Crystal	Space group	System	Method	Work function [eV]
MgIr₄Ge₆ (310)	#87	-	ML-DFT (r2SCAN)	4.50
Ti4Al2C3	P-3m1	(0001) surface	ML-DFT (r2SCAN)	4.25
Ti₃Ag₂Ge₃ (100)	#123	-	ML-DFT (r2SCAN)	4.33
NbZn₂Ga₈Ge₂Mo (102)	#4	-	ML-DFT (r2SCAN)	4.31